Machine-learning estimates, not calculations

According to ML-estimated r²SCAN+rVV10, Pd16S7(110) [I-43m]/Ni3Ge(110) [Pm-3m] has a work of separation W_sep of 3.68 J m-2.